These calculated values have been blurred a little, so none is exact.

We report the approximate DFT-r2SCAN unrelaxed Wad for a crystalline PtTa gate on amorphous Al2O3, with 2 O/nm² at the interface (remark: a learned potential made the glass) as 2.94 J/m^2.
[approximate DFT-r2SCAN] The transition level ε(0/−2) measured from the VBM for Al on Si's site next to interstitial H in ZrSiO4 (I41/amd) is about 3.86 eV.
Property: lowest energy found at a separation of 3.73 Å relative to the nearest-neighbor pair (charge state -2); system: O on N's site next to a vacancy of Ga in wurtzite GaN (P63mc); approximate DFT-r2SCAN value: about 1.3 eV.
Using approximate r²SCAN+rVV10 with HSE06 band edges, we find that the Ec(top layer) - Ec(bottom layer) for MgBr2/MoS2 bilayer is about 2.07 eV.
For reference, the approximate HSE06 + SOC electron SBH shift for Al for Si in the film (site 7, with 7 Ti and 3 Si as neighbours) at a contact of amorphous Ti0.50Si0.50 on Si, sample 6 is 0.0 eV.
The approximate DFT-r2SCAN result for the energy to transfer the dopant from the In0.5Al0.5As interior to the interface of interfacial Bi occupying As or P lattice sites in the In0.5Al0.5As/InP(001) heterostructure (incorporated dose: 0.72x10^14 at/cm2) is -0.20 eV.
Note that the approximate r²SCAN (Ansatz, on a learned potential's structure, mesh ang: 32) per-defect segregation energy for the Mo Σ5(310) grain boundary with C at interstitial site 1 is -2.5 eV.
If you need the segregation energy from bulk Ge for Te_Ge or Te_Si at the Si0.5Ge0.5/Ge(001) heterointerface (incorporated dose: 0.78x10^14 at/cm2) (remark: the alloy is an ordered stand-in), approximate DFT-r2SCAN gives -0.17 eV.
In the approximate r²SCAN (VASP, relaxed) description of antimony incorporated on the silicon site surrounded by 1 Ni, 2 Ge and 2 Si (plane 2, site 4) in sample 4 of Si0.5Ge0.5 contacted with amorphous Ni0.50(Si,Ge)0.50, the ΔE_seg (bulk reference) is -1.1 eV.
For a silicon divacancy (V_Si–V_Si) in 4H-SiC (remark: v_Si–v_Si(-1) can rearrange into a lower defect; the host may rearrange around v_Si–v_Si(-1); v_Si can rearrange into a lower defect), approximate DFT-HSE06 gives the binding energy ((V_Si–V_Si)^-1 formed from V_Si^-1 + V_Si^0, positive means attraction) as about -0.34 eV.
